## cubic FeZrNiCu (F-43m)
ML-r²SCAN results
imaginary part of the dielectric function at 633 nm: 19.3